| crystal | symmetry | case | theory | remark | result |
|---|---|---|---|---|---|
| amorphous Ge15Ga73S12 | - | - | ML-HSE06 | a learned potential made the glass | predicted Eg excluding tail states 1.87 eV |
| Sb₃S₄ | Pbam | - | ML-r2SCAN | - | formation energy from the elements -0.22 eV atom⁻¹ |
| (110) AgTe₂Sb₃ surface | Cc | - | ML-r²SCAN+rVV10 | - | surface energy σ 0.36 J m⁻² |
| Ca₃ZrCoBiSb₉ | F4̄3m | - | ML-r2SCAN | without LO-TO splitting | highest Γ-point phonon frequency 210 cm⁻¹ |
| Cu₂FeSiS₄ | I4̄2m | - | ML-r2SCAN | without LO-TO splitting | highest Γ-point phonon frequency 488 cm⁻¹ |
| ML SnS/In(001) | - | - | ML-r²SCAN+rVV10 | - | unrelaxed separation energy per unit area 0.47 J m⁻² |
| Nb₃Sn/a-SiO₂ | - | - | ML-r2SCAN | a learned potential made the glass; this method failed a lab check | gate electrode EWF 4.25 eV |
| amorphous CaMgOx (Ca:Mg = 75:25) | - | - | ML-r2SCAN | a learned potential made the glass | static dielectric constant ε0 13.1 |
| Y₄O₂S | Cmmm | - | ML-r2SCAN | - | predicted band gap Eg 0.00 eV |
| La₀.₅Y₀.₅Ga₀.₅Lu₀.₅O₃/LaAl₀.₂₅Lu₀.₇₅O₃ heterojunction, coherently strained to (001)-oriented Ba₀.₅Pb₀.₅TiO₃ | - | - | an ML model of a dielectric-dependent hybrid with spin–orbit coupling | this method failed a lab check | valence band offset Ev(La₀.₅Y₀.₅Ga₀.₅Lu₀.₅O₃) − Ev(LaAl₀.₂₅Lu₀.₇₅O₃) -0.31 eV |
| (101̄) Ba₂Sr₂SbPH₂ surface | P2₁/m | - | ML-r²SCAN+rVV10 | - | ionisation energy 3.11 eV |
| Zr₃AlS | Cmcm | - | ML-r²SCAN+rVV10, quasi-harmonic to first order | - | mean linear thermal expansion coefficient at 300 K from r2SCAN 7.8 10⁻⁶/K |
| (100) TeAs₂P₂Rh₂S₄ surface | P2₁/c | - | ML-r2SCAN | - | ionisation energy 5.57 eV |
| Al0.0625Ga0.9375As0.5Sb0.5/Al0.3125Ga0.6875As0.8125P0.1875 on GaAs(110) | - | - | ML-HSE06 with spin–orbit coupling | this method failed a lab check | conduction band offset Ec(Al₀.₃₁₂₅Ga₀.₆₈₇₅As₀.₈₁₂₅P₀.₁₈₇₅) − Ec(Al₀.₀₆₂₅Ga₀.₉₃₇₅As₀.₅Sb₀.₅) 0.24 eV |
| amorphous Hf0.8Ge0.2O2 on 4H-SiC | - | - | ML-r²SCAN with hybrid band edges | a learned potential made the glass; this method failed a lab check | conduction band offset Ec(Hf₀.₈Ge₀.₂O₂) − Ec(4H-SiC) 0.89 eV |
| Ba4CaLa2Mn3GeN10 | P-1 | - | ML-HSE06 | - | predicted band gap Eg 0.75 eV |
| amorphous Ga₀.₅₈Te₀.₄₂ | - | - | an ML model of a learned potential | - | volumetric mass density 5.06 g/cm³ |
| crystalline IrTa/a-Al₂O₃ | - | - | ML-r2SCAN | a learned potential made the glass | unrelaxed interfacial separation energy per unit area 3.35 J m⁻² |
| Ba₂ZnAl₂F₁₄ | Pc | - | ML-r²SCAN+U | - | conduction-band effective mass 11.8 mₑ |
| SrZrO₃/SrHf₀.₂₅Sn₀.₇₅O₃ heterojunction, coherently strained to (001)-oriented LSAT | - | - | an ML model of a dielectric-dependent hybrid with spin–orbit coupling | this method failed a lab check | conduction band offset Ec(SrHf₀.₂₅Sn₀.₇₅O₃) − Ec(SrZrO₃) -0.38 eV |
| Fe₁₃Al₃ | Pm3̄m | V_{Fe} migration, path: the easiest | ML-r²SCAN on a learned potential's paths | - | barrier height for migration 0.59 eV |
| (101̄6) Mo₉Si surface | P6₃/mmc | - | ML-r2SCAN | - | WF 4.18 eV |
| ML ZrSe₂/Cu(110) | - | - | ML-r²SCAN+rVV10 | - | unrelaxed separation energy per unit area 1.13 J m⁻² |
| MgTi₄GeN₄ | P6₃/mmc | - | ML-r2SCAN | - | plasma energy ħω_p 2.65 eV |
| magnesium dibromide (MgBr₂) | P4₂/mnm | (110) surface | ML-r2SCAN | - | ionisation energy 7.46 eV |
| Y2MoO6 | P321 | - | ML-r²SCANh | without LO-TO splitting | highest Γ-point phonon frequency 832 cm⁻¹ |
| rubidium magnesium hydride (RbMgH₃) | I4/mmm | (001) surface | ML-r²SCAN+rVV10 | - | surface energy σ 0.33 J m⁻² |
| In₀.₂₅Al₀.₃₁₂₅Ga₀.₄₃₇₅As/Zn₀.₀₆₂₅Cd₀.₃₁₂₅Mg₀.₆₂₅Se heterojunction, coherently strained to (001)-oriented GaAs | - | - | ML-HSE06 with spin–orbit coupling | this method failed a lab check | conduction band offset Ec(Zn₀.₀₆₂₅Cd₀.₃₁₂₅Mg₀.₆₂₅Se) − Ec(In₀.₂₅Al₀.₃₁₂₅Ga₀.₄₃₇₅As) -0.11 eV |
| Pt6ZnIn | P4/mmm | (101) surface | ML-r2SCAN | - | surface energy σ 1.68 J m⁻² |
| Ca₉Sn₃O | P3̄m1 | - | ML-r2SCAN | - | G 31.5 GPa |
| amorphous TiSiOx (Ti:Si = 56:44) | - | - | ML-r²SCAN with HSE06's shift | a learned potential made the glass; this method failed a lab check | predicted band gap energy by the Tauc method 4.42 eV |
| Rb₂BaFeF₆ | Fm3̄m | - | ML-r²SCAN+U | - | formation energy from the elements -3.18 eV atom⁻¹ |